## Tl2SiSn3Te2O12 (space group Cc)
ML-DFT-r2SCAN results
remark: without LO-TO splitting
top optical phonon: 920 cm⁻¹

## Tm3GaO6 (space group R-3)
ML-DFT-r2SCAN results
remark: without LO-TO splitting
top optical phonon: 646 cm⁻¹

## Cu12Te4AsF3 (space group F222, No. 22)
ML-DFT-r2SCAN results
remark: without LO-TO splitting
top optical phonon: 328 cm⁻¹

## InNiF6 (space group P-1, No. 2)
ML-r²SCAN+U results
remark: without LO-TO splitting
top optical phonon: 615 cm⁻¹